Estimated by a model fitted to DFT

1. P42/nmc zirconia(100) on a Pnna tin tungstate (010) substrate: ML-predicted r²SCAN+rVV10 ideal work of separation 1 J/m^2
2. Pm-3m NbIr3(110) on a R-3 calcium stannate (10-14) substrate: ML-predicted r²SCAN+rVV10 (remark: this method failed a lab check: work of separation) ideal work of separation 2.4 J/m^2
3. P4/mbm yttrium tetraboride (100) on an Im-3m niobium(111) substrate: ML-predicted r²SCAN+rVV10 ideal work of separation 3.1 J/m^2
4. P4/mmm TaRu(111) on a Fm-3m palladium(100) substrate: ML-predicted r²SCAN+rVV10 ideal work of separation 4.9 J/m^2
5. Im-3m potassium(110) on a Pnma barium hydride (100) substrate: ML-predicted r²SCAN+rVV10 (remark: this method failed a lab check: work of separation) ideal work of separation 0.3 J/m^2
6. Fd-3m carbon(111) on a Fm-3m barium sulfide (100) substrate: ML-predicted r²SCAN+rVV10 ideal work of separation 0.9 J/m^2
7. P63/mmc carbon(0001) on a R-3 magnesium titanate (0001) substrate: ML-predicted r²SCAN+rVV10 (remark: this method failed a lab check: work of separation) ideal work of separation 0.4 J/m^2
8. I41/amd yttrium disilicide (001) on a Pnma yttrium chromite (001) substrate: ML-predicted r²SCAN+rVV10 (remark: this method failed a lab check: work of separation) ideal work of separation 1.4 J/m^2
9. P4/mbm Nb3B2(100) on a Pbcn dimolybdenum carbide (111) substrate: ML-predicted r²SCAN+rVV10 ideal work of separation 5 J/m^2
10. Pnma iridium monosilicide (011) on a P4/nmm lead chlorofluoride (001) substrate: ML-predicted r²SCAN+rVV10 (remark: this method failed a lab check: work of separation) ideal work of separation 0.4 J/m^2
11. P4/nmm lead fluorobromide (001) on a F-43m zinc telluride (110) substrate: ML-predicted r²SCAN+rVV10 ideal work of separation 0.3 J/m^2
12. P-3m1 silicon ditelluride (10-10) on an I-42d copper aluminum diselenide (101) substrate: ML-predicted r²SCAN+rVV10 (remark: this method failed a lab check: work of separation) ideal work of separation 0.4 J/m^2